Compound & Symmetry & System & Theory & Ionization energy [eV] \\
\hline
(001)-oriented LaBi$_2$O$_4$Cl surface & P4/mmm & - & ML-DFT (r2SCAN) & 6.96 \\
CsRb3Zn2O4 & Pnma & (301) surface & ML-r2SCAN+rVV10 & 2.40 \\
(001)-oriented calcium sulphide surface & Ibam & - & ML-DFT (r2SCAN) & 5.02 \\
(0001)-oriented ordered Mg$_{0.75}$Zn$_{0.25}$O surface & P6$_3$/mmc & - & ML-r2SCAN+rVV10 & 5.38 \\